# Output of a DFT surrogate for possibly hypothetical materials

film of NiGe(011) (Pnma) on SiO2(10-11) (P3_221), fit 2; ML-r²SCAN+rVV10 (remark: this method failed a lab check); work of separation 1.78 J/m²
P6/mmm LaCu2(10-10) on Cmc21 BaMgF4(010); ML-r²SCAN+rVV10 (remark: this method failed a lab check); work of separation 0.59 J/m²